Machine-learning estimates, not calculations

According to ML-estimated r²SCAN+rVV10, I4/mcm CuAl2(110) on Fm-3m Pd(111) has a W_sep of 4.75 J/m^2.
According to ML-estimated r²SCAN+rVV10, Nb4O5(100) on a TlSbTe2(10-14) substrate (remark: this method failed a lab check: work of separation) has a W_sep of 2.13 J/m^2.
At the ML-estimated r²SCAN+rVV10 level, Co2MnGa(110) on a CaHCl(001) substrate (remark: this method failed a lab check: work of separation) shows a W_sep of 0.41 J/m^2.
According to ML-estimated r²SCAN+rVV10, MgCu2(110) on a CaSe(100) substrate (remark: this method failed a lab check: work of separation) has a W_sep of 1.14 J/m^2.